Approximate values: calculated results with some random noise added.

The approximate r²SCAN number for the segregation energy from bulk Ge of P in place of Ge at the interface of GaAs on Ge(110) (1.46×10¹⁴ per cm²) is about -0.1 eV.
This section concerns an interfacial B_Ge or B_Si defect in the Ge/Si(110) heterostructure (1.59×10¹⁴ cm⁻²), whose segregation energy from bulk Si in approximate HSE06 is -0.43 eV.
Here the interfacial segregation energy relative to bulk Al₀.₂₅Ga₀.₇₅N for the Al₀.₂₅Ga₀.₇₅N/GaN(0001) heterojunction with an interfacial Cu interstitial (2.85×10¹⁴ cm⁻²) is given by approximate HSE06 as 0.00 eV.
The approximate HSE06 number for the segregation energy from bulk Ge of magnesium replacing germanium or silicon at the interface between the Ge layer and the Si₀.₂₅Ge₀.₇₅(001) substrate (1.59×10¹⁴ cm⁻²) (remark: the alloy is an ordered stand-in) is 0.1 eV.
Based on approximate r²SCAN, the interfacial segregation energy relative to bulk In₀.₅Al₀.₅As for Si in place of Al or In at the interface of In0.5Al0.5As on InP(001) (1.43×10¹⁴ per cm²) is estimated at -0.28 eV.
For B substituting for Al, Ga or In at the In₀.₅Al₀.₅As/In₀.₅Ga₀.₅As(001) interface (0.72×10¹⁴ cm⁻²), we find the approximate r²SCAN interfacial segregation energy relative to bulk In₀.₅Al₀.₅As to be -0.09 eV.
Checked the approximate r²SCAN interfacial segregation energy relative to bulk AlN for Mn substituting for Al or Ga at the AlN/GaN(0001) interface (2.85×10¹⁴ cm⁻²) (remark: a nearly equal site gives another shift) and got about -0.05 eV.
Q: What is the approximate r²SCAN interfacial segregation energy relative to bulk Si₀.₂₅Ge₀.₇₅ for gallium replacing germanium or silicon at the interface between the Ge layer and the Si₀.₂₅Ge₀.₇₅(001) substrate (1.59×10¹⁴ cm⁻²) (remark: the alloy is an ordered stand-in)? A: -0.1 eV.
With the approximate HSE06 functional, the interfacial segregation energy relative to bulk Si₀.₇₅Ge₀.₂₅ for Tl in place of Ge or Si at the interface of Si0.75Ge0.25 on Si(110) (1.19×10¹⁴ per cm²) (remark: the alloy is an ordered stand-in) works out to about 0.09 eV.
For reference, the approximate r²SCAN interfacial segregation energy relative to bulk GaAs for Cu_i at the GaAs/Ge(001) heterointerface (0.78×10¹⁴ cm⁻²) (remark: another sort of site lies lower) is about -0.31 eV.
Approximate r²SCAN predicts the interfacial segregation energy relative to bulk Si₀.₅Ge₀.₅ for In in place of Ge or Si at the interface of Si0.5Ge0.5 on Si(110) (1.19×10¹⁴ per cm²) (remark: the alloy is an ordered stand-in) to be 0.04 eV.
